{"formula": "monolayer Bi2Se3 on Sn(100)", "xc": "ML-r²SCAN+rVV10", "unrelaxed work of separation [J/m²]": 0.40}
{"formula": "a-Si–As–Se (43 at.% Si, 16 at.% As and 41 at.% Se)", "xc": "ML-r²SCAN with HSE06's shift", "remark": "a learned potential made the glass; this method failed a lab check", "predicted Tauc gap [eV]": 1.90}
{"formula": "amorphous Nb45Si36Y19 oxide", "xc": "ML-HSE", "remark": "a learned potential made the glass", "predicted gap with tail states [eV]": 4.54}
{"formula": "monoclinic Ac4Sm4BiAsO16", "sg": "C2/m", "xc": "ML-HSE", "remark": "4f levels left out", "predicted band gap [eV]": 3.54}
{"formula": "cubic Sr2Cu3O9", "sg": "I23", "xc": "ML-r²SCAN", "predicted band gap [eV]": 0.00}
{"formula": "monoclinic BaIn2O4", "sg": "P2_1/c", "xc": "ML-r²SCAN", "mean lattice thermal conductivity with one isotope of each element at 300 K by the Boltzmann equation in r2SCAN [W/(m K)]": 1.49}
{"formula": "trigonal In3SeF7", "sg": "P3m1", "xc": "ML-r²SCAN+rVV10", "hole mass [m_e]": 6.0}
{"formula": "AlAs–Ga0.125In0.875P heterointerface, coherently strained to (110)-oriented GaAs", "xc": "ML-HSE06 + spin-orbit coupling", "remark": "this method failed a lab check", "electron barrier from the first layer into the second [eV]": -0.19}
{"formula": "hexagonal close-packed Lu(0001)/cubic KCl(100) interface, lattice match 3", "xc": "ML-r²SCAN+rVV10", "remark": "this method failed a lab check", "work of separation [J/m²]": 0.40}
{"formula": "orthorhombic Fr2NaEuCl6", "sg": "P2_12_12_1", "xc": "ML-r²SCAN+rVV10", "mean electron mass [electron masses]": 13.8}
{"formula": "monoclinic Ba2ZrO3", "sg": "C2/m", "xc": "ML-r²SCAN", "energy of formation [eV per atom]": -2.81}
{"formula": "a-Ba0.62Al0.38Ox", "xc": "ML-r²SCAN+rVV10", "remark": "a learned potential made the glass", "density [g/cm³]": 4.82}
{"formula": "Mg0.8125Cd0.1875S–AlSb0.625P0.375 heterointerface, coherently strained to (001)-oriented GaAs", "xc": "ML-HSE06 + spin-orbit coupling", "remark": "this method failed a lab check", "electron barrier from the first layer into the second [eV]": -0.10}
{"formula": "tetragonal Li2Y5Ag9", "sg": "P4/nmm", "case": "neutral vacant lithium site, in the lithium-rich limit", "xc": "ML-r²SCAN", "defect formation energy [eV]": 0.97}
{"formula": "orthorhombic KU2Se6", "sg": "Immm", "xc": "ML-r²SCAN", "energy of formation [eV per atom]": -1.38}
{"formula": "hexagonal Al", "sg": "P6_3/mmc", "case": "Mo as a dilute alloying solute", "xc": "ML-r²SCAN", "heat of solution from its element [eV]": -0.71}